Estimates for ideal, clean interfaces

C2221 BaNb2O6(010) on F-43m TiPtSn(110) was studied in ML-r²SCAN+rVV10, where its work of separation W_sep equals 1.5 J m-2.